According to ML-r2SCAN+rVV10, orthorhombic Bi1 Ga1 Sr1 (space group Pnma) (remark: probably metallic, and in good metals electrons carry most of the heat) has a glass limit of κ_lat of 0.345 W/m·K.
At the ML-r2SCAN meta-GGA level, AgBi (space group P63/mmc) (remark: probably metallic, and in good metals electrons carry most of the heat) shows a glass limit of κ_lat of 0.356 W/m·K.
According to ML-r2SCAN+rVV10, orthorhombic Ag2 Si1 Sn1 Te4 (space group Fmm2) has a glass limit of κ_lat of 0.332 W/m·K.
At the ML-r2SCAN meta-GGA level, cubic O4 Pb1 Pd3 (space group Pm-3n) (remark: probably metallic, and in good metals electrons carry most of the heat) shows a glass limit of κ_lat of 0.96 W/m·K.
At the ML-r2SCAN meta-GGA level, hexagonal Au3 Eu1 (space group P63/mmc) (remark: probably metallic, and in good metals electrons carry most of the heat) shows a glass limit of κ_lat of 0.357 W/m·K.
At the ML-r2SCAN meta-GGA level, AgCu8 (space group I4/mmm) (remark: probably metallic, and in good metals electrons carry most of the heat) shows a glass limit of κ_lat of 0.99 W/m·K.
At the ML-r2SCAN meta-GGA level, monoclinic Ir1 Mo4 Pd1 (space group Pc) (remark: probably metallic, and in good metals electrons carry most of the heat) shows a glass limit of κ_lat of 1.11 W/m·K.
At the ML-r2SCAN meta-GGA level, cubic Co6 In1 La12 (space group Im-3) (remark: probably metallic, and in good metals electrons carry most of the heat) shows a glass limit of κ_lat of 0.359 W/m·K.
According to ML-r2SCAN meta-GGA, tetragonal B2 Fe1 Se4 (space group P-42m) has a glass limit of κ_lat of 0.84 W/m·K.
At the ML-r2SCAN meta-GGA level, ScPtAlSi (space group Cmc21) (remark: probably metallic, and in good metals electrons carry most of the heat) shows a glass limit of κ_lat of 1.02 W/m·K.
According to ML-r2SCAN meta-GGA, tetragonal Ag2 Co1 S4 Sn1 (space group I-4) has a glass limit of κ_lat of 0.553 W/m·K.
According to ML-r2SCAN meta-GGA, triclinic Cu7 Ni4 Zn1 (space group P-1) (remark: probably metallic, and in good metals electrons carry most of the heat) has a glass limit of κ_lat of 1.18 W/m·K.
According to ML-r2SCAN meta-GGA, orthorhombic In1 La1 O8 P2 (space group Amm2) has a glass limit of κ_lat of 1.25 W/m·K.
At the ML-r2SCAN+rVV10 level, hexagonal Nb1 Si3 Th1 (space group P63/mmc) (remark: probably metallic, and in good metals electrons carry most of the heat) shows a glass limit of κ_lat of 1.00 W/m·K.
According to ML-r2SCAN meta-GGA, GdRh2Ge2N (space group I4/mmm) (remark: probably metallic, and in good metals electrons carry most of the heat) has a glass limit of κ_lat of 0.93 W/m·K.
According to ML-r2SCAN meta-GGA, orthorhombic Cu1 Mg3 (space group Pnma) (remark: probably metallic, and in good metals electrons carry most of the heat) has a glass limit of κ_lat of 0.89 W/m·K.
According to ML-r2SCAN meta-GGA, monoclinic Ni9 O13 Rh2 (space group C2/m) (remark: probably metallic, and in good metals electrons carry most of the heat) has a glass limit of κ_lat of 1.63 W/m·K.
According to ML-r2SCAN meta-GGA, monoclinic Ce2 N3 Nb2 (space group C2/m) (remark: probably metallic, and in good metals electrons carry most of the heat) has a glass limit of κ_lat of 1.17 W/m·K.
According to ML-r2SCAN meta-GGA, triclinic Ag3 Au4 Zn4 (space group P-1) (remark: probably metallic, and in good metals electrons carry most of the heat) has a glass limit of κ_lat of 0.537 W/m·K.
According to ML-r2SCAN meta-GGA, Li2MnGe (space group I4/mmm) (remark: probably metallic, and in good metals electrons carry most of the heat) has a glass limit of κ_lat of 1.07 W/m·K.
According to ML-r2SCAN+U, tetragonal Ba1 Bi2 Fe2 O12 Sr3 (space group I-4m2) has a glass limit of κ_lat of 1.23 W/m·K.
At the ML-r2SCAN+rVV10 level, Ba3Li4Ca6Cu2Sb7As (space group P-1) shows a glass limit of κ_lat of 0.575 W/m·K.
According to ML-r2SCAN+rVV10, tetragonal P4 Sb1 Te1 V2 (space group I41/amd) (remark: probably metallic, and in good metals electrons carry most of the heat) has a glass limit of κ_lat of 0.93 W/m·K.
At the ML-r2SCAN meta-GGA level, tetragonal Ca1 In7 Nb1 Zn3 (space group I4/mmm) (remark: probably metallic, and in good metals electrons carry most of the heat) shows a glass limit of κ_lat of 0.558 W/m·K.
According to ML-r2SCAN+rVV10, CdCl2 (space group R-3m) has a glass limit of κ_lat of 0.417 W/m·K.
At the ML-r2SCAN meta-GGA level, CaPm2Ag2GeS7 (space group P-1) shows a glass limit of κ_lat of 0.606 W/m·K.
At the ML-r2SCAN+rVV10 level, rhombohedral P2 Sn2 Yb1 (space group R-3m) (remark: probably metallic, and in good metals electrons carry most of the heat) shows a glass limit of κ_lat of 0.583 W/m·K.
At the ML-r2SCAN meta-GGA level, TiHf2Mo (space group Immm) (remark: probably metallic, and in good metals electrons carry most of the heat) shows a glass limit of κ_lat of 0.723 W/m·K.
At the ML-r2SCAN meta-GGA level, triclinic Br1 In3 S8 Si2 (space group P-1) shows a glass limit of κ_lat of 0.531 W/m·K.
According to ML-r2SCAN meta-GGA, monoclinic Bi1 Ca1 O5 V1 (space group P21/c) has a glass limit of κ_lat of 0.85 W/m·K.
At the ML-r2SCAN meta-GGA level, trigonal Ba2 Ge6 Pd1 (space group P-3m1) (remark: probably metallic, and in good metals electrons carry most of the heat) shows a glass limit of κ_lat of 0.517 W/m·K.
At the ML-r2SCAN+rVV10 level, monoclinic H20 N13 O2 (space group Cc) shows a glass limit of κ_lat of 1.29 W/m·K.